zirconium platinum oxide (Zr2Pt14O3) in R-3m, no. 166; ML-r2SCAN; imaginary relative permittivity (2nk) at 633 nm: 22.0